Surrogate-model predictions:

In0.6875Ga0.3125As0.875Sb0.125/In0.4375Ga0.5625As0.5Sb0.5 interface, strained to AlAs0.375Sb0.625 (001) by ML-HSE06+SOC (remark: this method failed a lab check) => valence band discontinuity ΔE_v (positive if higher in In0.6875Ga0.3125As0.875Sb0.125) -0.29 eV
non-crystalline La–Sb (63 at.% La and 37 at.% Sb) by ML-r²SCAN with HSE06's shift (remark: a learned potential made the glass; this method failed a lab check) => estimated Tauc-plot optical bandgap 2.21 eV
amorphous Fe84W6Hf4P6 by ML-r2SCAN (remark: a learned potential made the glass; the modulus is about 15% above a fully relaxed glass's) => elastic modulus (E) 147 GPa
PdTeSe (P21/m), neutral Te vacancy, Te-rich by ML-r²SCAN+rVV10 => energy of formation 1.27 eV
Ca3Si2O7 (tricalcium disilicate) (No. 11) by ML-r2SCAN => effective mass of a hole (m*_h) 5.7 m0
MgSnO3 (magnesium metastannate) (No. 148), Sn_Mg defect by ML-r²SCAN with HSE06 band edges (remark: further charges may be stable) => transition level ε(0/-) measured from the VBM 4.58 eV
CaHfO5Si (No. 15) by ML-r²SCANh => enthalpy of formation -3.52 eV per atom
MnS4Y2 (No. 227) by ML-r²SCAN+rVV10 and PBEsol+U => ε(0) 13.2
glassy Nb0.7Ge0.3Ox by ML-r²SCAN+rVV10 (remark: a learned potential made the glass) => formation energy per atom (E_form) -2.53 eV per atom
CaNb3Cd3Sb3O19 (P-43m), at 300 K by ML-r2SCAN => κ_lat without phonon-isotope scattering 3.3 W/m·K
Ti(0001)/Bi4Te3(01-15) by ML-r²SCAN+rVV10 (remark: this method failed a lab check) => interface separation energy 2.65 J m⁻²
Nb3Pt(110)/Mg2Se5(001) [P212121] contact by ML-r²SCAN+rVV10 with HSE06 band edges (remark: this method failed a lab check) => n-SBH 1.02 eV